| Formula | Space group | Case | Theory | Remark | Result |
|---|---|---|---|---|---|
| Be27PoB6Se9S26 | Pmma | - | ML-HSE06 | - | estimated electronic band gap 2.79 eV |
| BaAsP | P63/mcm | - | ML-r2SCAN | - | plasma frequency 3.85 eV |
| Ga5As3S3 | Pmm2 | (120) surface | ML-r2SCAN+rVV10 | - | surface energy σ 0.77 J m⁻² |
| PbPd2NaF7 | P-1 | - | ML-r2SCAN | without LO-TO splitting | highest Γ-point phonon frequency 501 cm-1 |
| GaSb/Al0.125Ga0.875Sb on InAs0.4375Sb0.5625(001) | - | - | ML-HSE06+SOC | this method failed a lab check | valence-band edge of GaSb above that of Al0.125Ga0.875Sb 0.06 eV |
| glassy silicon zirconium calcium oxide (Zr/(Si+Zr+Ca) = 0.37, Ca/(Si+Zr+Ca) = 0.17) | - | - | ML-r2SCAN with HSE06's shift | a learned potential made the glass; this method failed a lab check | estimated Tauc band gap 5.68 eV |
| KCu2NbSe4 | Ama2 | F on Se's site | ML-HSE06 | further charges may be stable | ε(+1/0) − Ev 1.37 eV |
| CoYF6 | R-3 | (10-14)-oriented surface, from the bulk band edges | ML-r2SCAN | - | IP 9.22 eV |
| Pt(111)–1L-WSe2 interface | - | - | ML-r2SCAN+rVV10 with HSE06 band edges | this method failed a lab check | ΦBn 1.17 eV |
| glassy Ge–Si–Te–Se (7 at.% Ge, 20 at.% Si, 6 at.% Te and 67 at.% Se) | - | - | ML-r2SCAN+D3 | a learned potential made the glass | estimated band gap excluding tail states 1.88 eV |
| Sr on top of AlGaN2(000-1) | - | - | ML-r2SCAN | - | interface energy E_int 0.56 J m⁻² |
| tetragonal BaSrTi2O6(110) [perovskite (100)]/rhombohedral Bi2Se3(0001) heterointerface | - | - | ML-r2SCAN+rVV10 with HSE06 band edges | - | valence-band edge of BaSrTi2O6 above that of Bi2Se3 -0.91 eV |